Q: What does ML-r²SCAN give for La$_4$MgPd (F$\bar{4}$3m)?
A: The elastic stiffness C11 is 60 GPa.

Task: estimate the ML-r²SCAN result for Sc$_6$Nb$_7$In$_2$C$_4$N$_7$ (P$\bar{6}$m2).
Answer: elastic stiffness C11 429 GPa

Q: What does ML-r²SCAN give for La3Ag2Al4 (C2/m)?
A: The elastic stiffness C11 is 105 GPa.

Task: estimate the ML-r²SCAN+rVV10 result for AgGa$_2$PSe$_2$ (I$\bar{4}$m2).
Answer: elastic stiffness C11 120 GPa

Task: estimate the ML-r²SCAN result for MgAl$_2$Se$_4$ (I$\bar{4}$).
Answer: elastic stiffness C11 56 GPa

Task: estimate the ML-r²SCAN result for Sc3B6Al2 (Im-3m).
Answer: elastic stiffness C11 384 GPa

Q: What does ML-r²SCAN+rVV10 give for Ba$_6$Ca$_3$In$_2$GaSb$_9$ (P2$_1$)?
A: The elastic stiffness C11 is 58 GPa.

Task: estimate the ML-r²SCAN result for Y$_2$NiCuAs$_2$ (P$\bar{6}$m2).
Answer: elastic stiffness C11 215 GPa

Task: estimate the ML-r²SCAN result for CuHg$_2$AlS$_4$ (I$\bar{4}$2m).
Answer: elastic stiffness C11 89 GPa

Q: What does ML-r²SCAN give for Mg$_2$Zn$_4$In$_3$Ag$_3$S$_{12}$ (P2$_1$/c)?
A: The elastic stiffness C11 is 92 GPa.

Q: What does ML-r²SCAN give for CaPt (Pnma)?
A: The elastic stiffness C11 is 103 GPa.

Task: estimate the ML-r²SCAN result for Ni$_9$CuSb$_2$ (P4/mmm).
Answer: elastic stiffness C11 275 GPa

Task: estimate the ML-r²SCAN result for Ni$_5$Si (C2/m).
Answer: elastic stiffness C11 340 GPa

Task: estimate the ML-r²SCAN result for YNiB4 (P1).
Answer: elastic stiffness C11 417 GPa

Task: estimate the ML-r²SCAN+rVV10 result for C11H12Br2OSi (P-1).
Answer: elastic stiffness C11 16 GPa

Q: What does ML-r²SCAN give for Hf$_2$ZrAlB$_8$ (P6/mmm)?
A: The elastic stiffness C11 is 615 GPa.